Predictions of a model fitted to DFT for materials that may not exist (not simulated directly):

With ML-r²SCAN+rVV10 with HSE06 band edges, we obtain for GeSe(001) contacted by NbTe4(100), coincidence cell 3 (remark: this method failed a lab check) an electron barrier of 1.1 eV.
Calculations on P4/mmm MnPt(101) on Pm-3m BaSnS3(100) with ML-r²SCAN+rVV10 with HSE06 band edges (remark: this method failed a lab check) yield an electron barrier of -0.6 eV.
Calculations on I4/mcm CuAl2(101) on Fm-3m NaH(100) with ML-r²SCAN+rVV10 with HSE06 band edges (remark: this method failed a lab check) yield an electron barrier of 1.8 eV.
With ML-r²SCAN+rVV10 with HSE06 band edges, we obtain for NdRhO3(100) contacted by Ti2AlC(0001) (remark: this method failed a lab check; 4f levels left out) an electron barrier of 0.8 eV.
With ML-r²SCAN+rVV10 with HSE06 band edges, we obtain for SnSe(100) (Pnma) contacted by YGa2(11-20) (remark: this method failed a lab check) an electron barrier of 0.2 eV.
Calculations on LiH(100) contacted by TaN(10-10) (P-6m2) with ML-r²SCAN+rVV10 with HSE06 band edges (remark: this method failed a lab check) yield an electron barrier of 3.2 eV.
Calculations on P63/mmc Sr(0001) on P-3m1 Ag2BaS2(0001) with ML-r²SCAN+rVV10 with HSE06 band edges (remark: this method failed a lab check) yield an electron barrier of 0.0 eV.
Calculations on AlF3(01-12) contacted by VB(001) with ML-r²SCAN+rVV10 with HSE06 band edges (remark: this method failed a lab check) yield an electron barrier of 2.6 eV.
Calculations on Bi4Ge3O12(100) contacted by tetragonal MoO2(100) with ML-r²SCAN+rVV10 with HSE06 band edges (remark: this method failed a lab check) yield an electron barrier of 2.0 eV.
Calculations on PrAlO3(0001) contacted by HoMg(111) with ML-r²SCAN+rVV10 with HSE06 band edges (remark: this method failed a lab check; 4f levels left out) yield an electron barrier of 0.9 eV.
Calculations on AgAlTe2(110) contacted by NdB6(111) with ML-r²SCAN+rVV10 with HSE06 band edges (remark: this method failed a lab check; 4f levels left out) yield an electron barrier of 1.1 eV.
Calculations on CaCd2P2(10-11) contacted by Cr2AlC(0001) with ML-r²SCAN+rVV10 with HSE06 band edges (remark: this method failed a lab check) yield an electron barrier of 0.4 eV.
Calculations on Bi2Se3(0001) contacted by Ag(111) with ML-r²SCAN+rVV10 with HSE06 band edges (remark: this method failed a lab check) yield an electron barrier of -1.0 eV.
With ML-r²SCAN+rVV10 with HSE06 band edges, we obtain for BiS2(10-1) contacted by δ-NbN(100) (remark: this method failed a lab check) an electron barrier of 0.4 eV.
With ML-r²SCAN+rVV10 with HSE06 band edges, we obtain for Ag2BaS2(0001) contacted by ThTe(111) (remark: this method failed a lab check) an electron barrier of -0.1 eV.
Calculations on CuAlTe2(110) contacted by Sn(100) with ML-r²SCAN+rVV10 with HSE06 band edges (remark: this method failed a lab check) yield an electron barrier of 1.5 eV.
Calculations on ZnSnP2(110) contacted by Ti3Al(10-10) with ML-r²SCAN+rVV10 with HSE06 band edges (remark: this method failed a lab check) yield an electron barrier of 0.8 eV.
With ML-r²SCAN+rVV10 with HSE06 band edges, we obtain for Ba3In2O6(001) contacted by ScSi(010) (remark: this method failed a lab check) an electron barrier of -0.4 eV.
Calculations on ZnAs2(010) contacted by AuSn(0001) with ML-r²SCAN+rVV10 with HSE06 band edges (remark: this method failed a lab check) yield an electron barrier of 0.6 eV.
Calculations on P63/mmc NbSe2(0001) on Fm-3m CaS(100) with ML-r²SCAN+rVV10 with HSE06 band edges (remark: this method failed a lab check) yield an electron barrier of 3.0 eV.
With ML-r²SCAN+rVV10 with HSE06 band edges, we obtain for RuTe2(100) contacted by Al(100) (remark: this method failed a lab check) an electron barrier of -0.4 eV.
Calculations on SrCuAs(10-10) contacted by NdSe(100) with ML-r²SCAN+rVV10 with HSE06 band edges (remark: this method failed a lab check; 4f levels left out) yield an electron barrier of 0.4 eV.
Calculations on BaSnO3(100) contacted by AlTi4N3(0001) with ML-r²SCAN+rVV10 with HSE06 band edges (remark: this method failed a lab check) yield an electron barrier of -0.8 eV.
With ML-r²SCAN+rVV10 with HSE06 band edges, we obtain for InAs(111)A contacted by Cr2AlC(0001) (remark: this method failed a lab check) an electron barrier of -0.2 eV.